Surrogate-model predictions for known or invented materials:

TiV₃Ga₂₄ (100) in P4/nbm by an ML model of the study of adsorption in HSE06+D4 (starting from r²SCAN's structures) => HSE06-D4 Ead of F -1.3 eV
Ni₃PdTe₈ (401̄) in C2/m by an ML model of the study of adsorption in HSE06+D4 (starting from r²SCAN's structures) => HSE06-D4 Ead of S 0.3 eV